{"formula": "amorphous Co47Si40Al13 oxynitride with 32% N", "xc": "ML-r2SCAN+rVV10", "remark": "a learned potential made the glass", "density [g/cm³]": 3.82}
{"formula": "CdScZr2N2", "sg": "P63/mmc", "case": "neutral N vacancy, N-rich", "xc": "ML-DFT-r2SCAN", "formation energy [eV]": 4.59}